Machine-learned estimates follow: all values approximate what the named method would give, and none is a calculation or measurement. Some random noise has been added.

Result for Ti2N(110) (anti-rutile structure) coated with NiAl(110), with F at an areal density of 7.9 nm^-2 at the boundary (remark: not checked against measurements), estimated r2SCAN level, work of adhesion (energy per area to part the interface into relaxed surfaces, leaving the impurity where the energy is lower): about 0.3 J/m2.
Next is Cu(001) deposited over an amount of S equivalent to 0.38 ML on MoB(112) (α-MoB structure) (remark: this method has passed no lab check, and failed one on pairs that react), where estimated r2SCAN+rVV10 puts the work of separation at 1.0 J/m2.
Applied to Pd2Si(10-11) (Fe2P structure) coated with Cr(110), with Cl at 3/4 monolayer coverage at the boundary (remark: this method has passed no lab check, and failed one on pairs that react), estimated r2SCAN+rVV10 gives the relaxed work of separation (impurity left on the energetically preferred surface) as 1.0 J/m2.
With estimated r2SCAN+rVV10, the relaxed work of adhesion for the Pd(111)/SiO2(101) (α-cristobalite structure) interface with F at a coverage of 3/4 ML (remark: this method failed a lab check: a work of adhesion's change between two substrates) is about 1.00 J/m².
Estimated separation energy per unit area (after relaxation, impurity kept on the side that minimizes the energy) for a film of TiAl(101) on ZrO2-ended cubic perovskite-type BaZrO3(001) with 6.8 atoms of Mg per square nanometre at the interface (remark: not checked against measurements) (estimated r2SCAN): about 1.0 J/m².
With estimated r2SCAN+rVV10, the work of adhesion (energy per area to part the interface into relaxed surfaces, leaving the impurity where the energy is lower) for RuAl(110) on TaB(111) (CrB structure) with an amount of F equivalent to 0.62 ML where the two meet (remark: this method has passed no lab check, and failed one on pairs that react) is 1.1 J/m2.
Property: work of adhesion (energy per area to part the interface into relaxed surfaces, leaving the impurity where the energy is lower); system: the CuPd(110)/SiO2(111) (α-cristobalite structure) interface with Si at a dose of 4.8e14 cm^-2 (remark: this method failed a lab check: a work of adhesion's change between two substrates); estimated r2SCAN+rVV10 value: 0.55 J/m².
With the estimated r2SCAN functional, the relaxed interfacial work of separation for the Pt(111)-on-baddeleyite-type ZrO2(001) interface carrying Cr at a dose of 7.5e14 cm^-2 (remark: not checked against measurements) works out to 1.45 J/m².
For the relaxed separation energy per unit area of an overlayer of Mg(0001) on Ti2N(111) (anti-rutile structure) with an amount of H equivalent to 1/4 ML at the buried interface (remark: this method has passed no lab check, and failed one on pairs that react), estimated r2SCAN+rVV10 yields about 1.5 J/m².
